Approximate values: calculated results with some random noise added.

The predicted valence band lineup (PtO2 measured from BiTeCl) for a bilayer with BiTeCl on top of PtO2 (remark: this method failed a lab check: barrier for holes), using approximate r2SCAN+rVV10 with HSE06 band edges, is about -1.61 eV.
With approximate r2SCAN+rVV10 with HSE06 band edges, the valence band lineup (Sb2Te2Se measured from In2Se3-oct) for a bilayer with In2Se3-oct on top of Sb2Te2Se (remark: unreliable, as it has next to no gap; this method failed a lab check: barrier for holes) is 0.8 eV.
Approximate r2SCAN+rVV10 with HSE06 band edges puts the valence band lineup (PbI2 measured from WS2) for a bilayer with WS2 on top of PbI2 (remark: this method failed a lab check: barrier for holes) at about -0.34 eV.
Note that the approximate r2SCAN+rVV10 with HSE06 band edges valence band lineup (MoTe2 measured from HfNBr) for a bilayer with HfNBr on top of MoTe2 (remark: this method failed a lab check: barrier for holes) is about 1.92 eV.
With approximate r2SCAN+rVV10 with HSE06 band edges, the valence band lineup (SnS2 measured from arsenene) for arsenene on SnS2 (remark: this method failed a lab check: barrier for holes) is -1.9 eV.
Approximate r2SCAN+rVV10 with HSE06 band edges predicts the valence band lineup (ZrNI measured from CaFI) for a bilayer with CaFI on top of ZrNI (remark: this method failed a lab check: barrier for holes) to be about 1.22 eV.
Estimated valence band lineup (WSTe measured from Mo0.25W0.75S2) for Mo0.25W0.75S2 on WSTe (remark: this method failed a lab check: barrier for holes) (approximate r2SCAN+rVV10 with HSE06 band edges): about 1.6 eV.
Approximate r2SCAN+rVV10 with HSE06 band edges valence band lineup (SnSe2 measured from GaGeTe) for a bilayer with GaGeTe on top of SnSe2 (remark: unreliable, as it has next to no gap; this method failed a lab check: barrier for holes): -1.5 eV.
For a bilayer with SnSe2 on top of PtTeS (remark: this method failed a lab check: barrier for holes), the valence band lineup (PtTeS measured from SnSe2) expected from approximate r2SCAN+rVV10 with HSE06 band edges is -0.10 eV.
In the approximate r2SCAN+rVV10 with HSE06 band edges description of Mo0.25W0.75Se2 on WS2 (remark: this method failed a lab check: barrier for holes), the valence band lineup (WS2 measured from Mo0.25W0.75Se2) is about -0.59 eV.
Question: For a bilayer with PtTeSe on top of SnS (remark: this method failed a lab check: barrier for holes), what is the valence band lineup (SnS measured from PtTeSe) in approximate r2SCAN+rVV10 with HSE06 band edges? Answer: about 0.1 eV.
System: a bilayer with HgI2 on top of In2Se3-oct (remark: this method failed a lab check: barrier for holes); functional: approximate r2SCAN+rVV10 with HSE06 band edges; valence band lineup (In2Se3-oct measured from HgI2): about -0.34 eV.
Based on approximate r2SCAN+rVV10 with HSE06 band edges, the valence band lineup (ZrSe3 measured from SnSe2) for a bilayer with SnSe2 on top of ZrSe3 (remark: this method failed a lab check: barrier for holes) is estimated at 0.46 eV.
Approximate r2SCAN+rVV10 with HSE06 band edges puts the valence band lineup (SnSb2Te4 measured from Mg(OH)2) for a bilayer with Mg(OH)2 on top of SnSb2Te4 (remark: this method failed a lab check: barrier for holes) at about 0.71 eV.
With the approximate r2SCAN+rVV10 with HSE06 band edges functional, the valence band lineup (Mo0.5W0.5Se2 measured from WS2) for a bilayer with WS2 on top of MoxW1−xSe2 (x = 0.5) (remark: this method failed a lab check: barrier for holes) works out to 0.31 eV.
